Estimated by a model fitted to DFT

According to ML-estimated r2SCAN+rVV10, orthorhombic CuTe(001) on tetragonal SnO2(100) (remark: this method failed a lab check: work of separation) has a work of separation W_sep of 0.36 J/m².